Estimated by a model fitted to DFT

Formula  Functional  Remark  Result
I4/mmm TiH2(101) on Pm-3m ScPd3(100)  ML-predicted r²SCAN+rVV10  -  ideal work of separation (W<sub>sep</sub>) 3.01 J/m²
K (110)/YF<sub>3</sub> (001) (β-YF3 structure) stack  ML-predicted r²SCAN+rVV10  this method failed a lab check: a work of adhesion's change between two substrates  separation work 0.55 J/m²
Pm (0001) on top of body-centered cubic W (111)  ML-predicted r²SCAN+rVV10  -  ideal work of separation (W<sub>sep</sub>) 3.52 J/m²
CeO<sub>2</sub> (111) on top of ZnFe<sub>2</sub>O<sub>4</sub> (111)  ML-predicted r²SCAN+rVV10  -  ideal work of separation (W<sub>sep</sub>) 1.1 J/m²